These notes report only estimates from a machine-learned model of what the named methods would give, not calculations or measurements. Some random noise has been added.

In the ML-estimated hybrid DFT (HSE06) description of a complex of a substitutional Bi impurity at the S site and an interstitial Al atom (Bi_S–Al_i) in 2H-molybdenum disulphide (P63/mmc), the binding energy of the complex (isolated defects minus complex) for neutral pair from neutral constituents is 0.59 eV.
For the pair binding energy (positive = bound) for neutral pair from neutral constituents for the $\mathrm{Au_{i}}$-$\mathrm{V_{F}}$ complex in CaF$_2$ (calcium difluoride) (Fm$\bar{3}$m), the ML-estimated hybrid DFT (HSE06) value is 5.3 eV.
The table lists the ML-estimated hybrid DFT (HSE06) binding energy of the complex for neutral pair from neutral constituents (isolated defects minus complex) for the Cl–Ca complex (Cl_{i}–Ca_{Al}) in wurtzite AlN (P63mc, No. 186) as 1.6 eV.
When a copper–arsenic defect pair (Cuᵢ–As_O) in HfZrO₄ (Pc, monoclinic, chemically ordered alloy) is treated with ML-estimated hybrid DFT (HSE06), the binding energy for neutral defects (positive if bound) is 3.4 eV.
The table lists the ML-estimated hybrid DFT (HSE06) complex binding energy (neutral pair from neutral constituents, positive = bound) for Hf on Ce's site next to interstitial F in ceria (CeO2) (Fm-3m) as 3.29 eV.
Property: binding energy (positive if they attract) (between neutral defects); system: the W_C-Bi_C associate in diamond (C); ML-estimated hybrid DFT (HSE06) value: 3.8 eV.
The E_bind (neutral pair from neutral constituents, > 0 is attractive) that ML-estimated hybrid DFT (HSE06) assigns to the S_N–S_N complex in gallium nitride is 0.6 eV.
If ML-estimated hybrid DFT (HSE06) is used for the first-neighbour pair formed by a single vanadium adatom and an adsorbed C atom in ML MoS2, the resulting neutral-pair binding energy is 3.38 eV.
Entry for a pair made of bromine at the oxygen position and boron at the tin position (Br_O–B_Sn) in α-tin monoxide: ML-estimated hybrid DFT (HSE06) binding energy Eb for neutral defects (positive if bound) = about 1.18 eV.
For F on N's site next to interstitial Pt in h-BN (P63/mmc), the binding energy (neutral defects, isolated defects minus complex) at the ML-estimated hybrid DFT (HSE06) level of theory is about 5.19 eV.
System: In on Ti's site next to Si on O's site in anatase TiO2 (I41/amd); functional: ML-estimated hybrid DFT (HSE06); binding energy of the complex (neutral defects, energy cost of separating the pair): about 1.3 eV.
In this work, the binding energy (positive if they attract) (between neutral defects) for N on O's site next to interstitial N in monoclinic HfO2 (P21/c) at the ML-estimated hybrid DFT (HSE06) level is 2.2 eV.
ML-estimated hybrid DFT (HSE06) predicts the Eb (neutral pair from neutral constituents, > 0 is attractive) for P_O-Ag_Ge in quartz-type GeO2 to be 6.2 eV.
If you need the binding energy of the complex (neutral pair from neutral constituents, isolated defects minus complex) for a pair made of a Sr substitutional on Mo and the Ru interstitial in 2H-moly disulfide (P63/mmc, no. 194), ML-estimated hybrid DFT (HSE06) gives 1.5 eV.
ML-estimated hybrid DFT (HSE06) puts the pair binding energy (neutral defects, positive = bound) for the Sb(C)-Cu(i) complex in 4H-carborundum at -0.04 eV.
The ML-estimated hybrid DFT (HSE06) prediction for the pair binding energy (neutral defects, positive = bound) of a Sc–Hf defect pair (Sc_{Ga}–Hf_{i}) in zinc-blende gallium(III) phosphide (F-43m, cubic) is about 0.0 eV.
